Calculated results with some random noise added

According to approximate HSE06, a nearest-neighbor Sr_{Hf}–Si_{Hf} pair in ferroelectric orthorhombic HfO2 (remark: the host may rearrange around Si_Hf–Sr_Hf(0)) has a binding energy (positive if bound) for Si_{Hf}^{0} + Sr_{Hf}^{0} ⇌ (Si_{Hf}–Sr_{Hf})^{0} of 1.89 eV.
At the approximate HSE06 level, B on Ga's site next to Te on As's site in zinc-blende GaAs in F-43m shows a binding energy (positive if bound) for neutral defects of 0.06 eV.
At the approximate HSE06 level, a nearest-neighbor Mg_{C}–As_{C} pair in diamond (C) shows a binding energy (positive if bound) for neutral defects of 4.98 eV.
At the approximate HSE06 level, a nearest-neighbor V_{O}–Ga_{Zr} pair in monoclinic ZrO2 shows a binding energy (positive if bound) for Ga_{Zr}^{-1} + V_{O}^{-1} + e⁻ ⇌ (Ga_{Zr}–V_{O})^{-3} of 1.32 eV.
At the approximate HSE06 level, a nearest-neighbor K_{i}–B_{Si} pair in quartz (SiO2) in #154 shows a binding energy (positive if bound) for B_{Si}^{0} + K_{i}^{+1} ⇌ (B_{Si}–K_{i})^{+1} of 0.57 eV.
According to approximate HSE06, Al on Zr's site next to a vacancy of O in HfZrO4 in Pc (an ordered alloy) has a binding energy (positive if bound) for neutral defects of 3.8 eV.
At the approximate HSE06 level, a nearest-neighbor N_{i}–Ti_{Si} pair in 4H-SiC in #186 (remark: Ti_Si–N_i can rearrange into a lower defect; N_i can rearrange into a lower defect) shows a binding energy (positive if bound) for Ti_{Si}^{0} + N_{i}^{+2} ⇌ (Ti_{Si}–N_{i})^{+2} of 0.55 eV.
According to approximate HSE06, Cd on Ga's site next to a vacancy of Ga in wurtzite GaN in P63mc (remark: Cd_Ga–v_Ga(+1) can rearrange into a lower defect; the host may rearrange around Cd_Ga–v_Ga(+1); Cd_Ga–v_Ga can rearrange into a lower defect) has a binding energy (positive if bound) for Cd_{Ga}^{0} + V_{Ga}^{+1} ⇌ (Cd_{Ga}–V_{Ga})^{+1} of 1.41 eV.